formula  symmetry  system  theory  remark  result
iridium  Fm-3m  Ru in dilute solid solution  ML-r2SCAN meta-GGA  -  heat of solution with respect to the pure elemental solute -0.16 eV
Mo(110) deposited on zircon-type YPO4(100)  -  -  ML-r2SCAN+rVV10  this method failed a lab check  ideal work of separation (W_sep) 1.02 J m-2
Y6Ni2Sn8Ru3  P-62m  -  ML-r2SCAN+rVV10  -  predicted bandgap energy 0.00 eV
F-43m YPtSb(110) on Pa-3 RuTe2(100)  -  -  ML-r2SCAN+rVV10 with HSE06 band edges  -  valence-band offset (YPtSb minus RuTe2) 1.28 eV
BiTeSe  Pc  -  ML-r2SCAN+rVV10  -  effective mass of electrons 0.240 mₑ
a-SiMgON (29.3 at.% Si, 9.3 at.% Mg, 48.5 at.% O and 12.9 at.% N)  -  -  ML-r2SCAN meta-GGA  a learned potential made the glass  predicted band gap (tail states included) 3.65 eV
film of GeS(001) [Pnma] on LiNbO2(0001) [P63/mmc]  -  -  ML-r2SCAN+rVV10  this method failed a lab check  separation work 0.67 J m-2
CaYCuTeSe2  Cmcm  Co incorporated on the Y sublattice (Co_Y), Δμ at the growth limit of lowest defect ΔH_f  ML-r2SCAN+rVV10 with HSE06 band edges  further charges may be stable  defect formation energy with E_F halfway between the VBM and CBM 1.10 eV
BaPbZn2F8  I-4  -  ML-r2SCAN and HSE06  -  static relative permittivity 17.9
BaZnP2O7  P-1  (011) surface, from the bulk band edges  ML-r2SCAN meta-GGA  -  ionisation energy 7.01 eV
AgInGeO4  I-4  -  ML-HSE06 hybrid DFT  -  optical permittivity ε_opt 3.29
Sr0.5Pb0.5Hf0.5Ti0.5O3/CaZrxSn1−xO3 (x = 0.5) interface on a (001) SrTiO3 substrate  -  -  an ML model of a dielectric-dependent hybrid with spin–orbit coupling  this method failed a lab check  conduction-band offset (CaZr0.5Sn0.5O3 minus Sr0.5Pb0.5Hf0.5Ti0.5O3) 1.91 eV